TlCs$_2$Sb in Fm$\bar{3}$m, no. 225 | ML-r2SCAN | r2SCAN-calculated gap in the absence of spin-orbit effects: 1.12 eV
ordered Ba$_{0.5}$Ca$_{0.5}$F$_2$ in I4$_1$/amd, no. 141 | ML-r²SCAN+U | speed of sound (transverse waves): 2.54 km/s
In$_2$FeIrTh in I$\bar{4}$m2, no. 119 | ML-r2SCAN | abs((N_↑ − N_↓)/(N_↑ + N_↓)) at E$_F$: 0.4 %
PrH$_3$ in Pnma, no. 62 | ML-r2SCAN | Young's modulus: 110 GPa
Ag$_4$V$_6$La$_6$Te$_{12}$Se$_5$ in C2/m, no. 12 | ML-r2SCAN | crystallographic density D$_x$: 6.36 g/cm^3
FeKP$_2$O$_7$ in P2$_1$/c, no. 14, temperature: 300 K | ML-r²SCAN+U | phonon thermal conductivity for a grain size of 100 nm: 1.44 W m⁻¹ K⁻¹
Dy$_2$GaSb$_3$Pd$_5$ in P6$_3$/mmc, no. 194 | ML-r2SCAN | average volume per atom: 20.1 Å³/atom
Sn$_4$YLa$_3$O$_{14}$ in C2, no. 5, temperature: 300 K | ML-r2SCAN | phonon frequency at which cumulative κ$_{lat}$ reaches 50% of the total: 50.3 cm^-1
CaCu2Zn2 in C2/m | ML-r2SCAN (remark: probably metallic, and in good metals electrons carry most of the heat) | κ$_{min}$: 0.689 W m⁻¹ K⁻¹
AuRuNaGe$_2$ in P4/nmm, no. 129 | ML-r2SCAN | visible light transmittance of a 10 nm film: 30.1 %
HfNiF$_6$(010) slab in P$\bar{1}$, no. 2, from the bulk band edges | ML-r2SCAN | conduction band minimum below the vacuum level: 4.30 eV
K$_4$SiO$_4$ in P4$_2$/n, no. 86 | ML-r2SCAN | C$_{44}$: 14.6 GPa
Sc2Ga21Fe12 in Imm2 | ML-r2SCAN | maximum integrated spin magnetization within an atomic sphere: 2.51 μ_B
Sn$_4$Pr$_4$K$_5$O$_{16}$F in I$\bar{4}$, no. 82 | ML-r2SCAN | effective electron mass in the c direction: 0.51 m₀
Ag$_2$PdSr$_8$ in C2/m, no. 12 | ML-r2SCAN | speed of sound (longitudinal): 2.78 km/s
VHfP in Pnma, no. 62 | ML-r2SCAN | imaginary part of the interband dielectric function at 2 eV: 21.7
CaCrF6 in R-3 | ML-r2SCAN | largest gap in the phonon spectrum: 57 cm^-1
CuPd$_3$Zr$_8$ in P4/mmm, no. 123 | ML-r2SCAN | predicted band gap with SOC: 0.00 eV
FeZn2 in Cmcm, (110) surface | ML-r2SCAN | average surface stress (f$_{xx}$ + f$_{yy}$)/2 (positive in tension): 1.95 N/m
Sr5Ag2Ge in I4/mcm | ML-r2SCAN | ρλ product along the best axis: 39.7 ×10⁻¹⁶ Ω m²
MgSr$_2$CaO in P4/mmm, no. 123 | ML-r2SCAN | crystallographic density D$_x$: 3.03 g/cm^3
C$_4$H$_{12}$N$_2$CoO$_6$S$_2$ in P2$_1$/c, no. 14 | ML-r²SCAN+rVV10 shifted to the HSE06 gap | ν$_d$: 72
RhPtCuS$_4$ in Imma, no. 74 | ML-r2SCAN | specific heat c$_v$ at 298 K: 0.313 J/(g K)
NiPd6Mn in P4/mmm | ML-r2SCAN | universal anisotropy factor A$_U$: 1.16